# Machine-learning estimates for known or invented materials

[an ML model of the study of a defect (r2SCAN+rVV10, against HSE06's band edges, with one trapped carrier's self-interaction removed)] K5In4I9 (space group I4/mmm), interstitial Li (remark: further charges may be stable): defect formation energy E_f (E_F at midgap, most favorable chemical potentials) = 0.81 eV
[ML-r2SCAN+rVV10 with HSE06 band edges] GeSe2 (space group P21/c), P atom occupying a Ge lattice site, under the most favorable growth conditions for the defect (remark: further charges may be stable): ΔH_f (E_F = E_VBM + E_g/2) = 0.61 eV
[ML-r2SCAN with HSE06 band edges] Zn2GeO4 (space group P4122), interstitial Ge, in the growth that favours it most (remark: further charges may be stable): ΔH_f (E_F = E_VBM + E_g/2) = 1.40 eV
[ML-r2SCAN with HSE06 band edges] ZnRh2Se4 (space group Fd-3m), Cl on Se's site, in the growth that favours it most (remark: further charges may be stable): ΔH_f (E_F = E_VBM + E_g/2) = 0.76 eV
[ML-r2SCAN with HSE06 band edges] MgGa2GeN4 (space group I-42m), Si atom occupying a Ga lattice site, under the most favorable growth conditions for the defect (remark: further charges may be stable): ΔH_f (E_F = E_VBM + E_g/2) = 0.04 eV
[ML-r2SCAN with HSE06 band edges] BaSi(PO4)2 (space group C2/m), Bi on Si's site, in the growth that favours it most (remark: further charges may be stable): ΔH_f (E_F = E_VBM + E_g/2) = 1.44 eV
[ML-r2SCAN with HSE06 band edges] In2Ge2O7 (space group Fd-3m), N on O's site, in the growth that favours it most (remark: further charges may be stable): ΔH_f (E_F = E_VBM + E_g/2) = 2.87 eV
[ML-r2SCAN with HSE06 band edges] CaO (space group Fm-3m), Br atom occupying an O lattice site, under the most favorable growth conditions for the defect (remark: further charges may be stable): ΔH_f (E_F = E_VBM + E_g/2) = 0.91 eV